Surrogate-model predictions

At the surrogate hybrid DFT (HSE06) level, the Ge_{Si}-I_{O} complex in α-quartz SiO2 (remark: shallow levels aren't counted) shows a (+1/0) charge transition level above the VBM of 5.1 eV.

At the ML-predicted DFT (r2SCAN) level, diffusion of interstitial In in monoclinic HfO2 (space group P2_1/c) (q=+1) shows a migration barrier of 2.17 eV.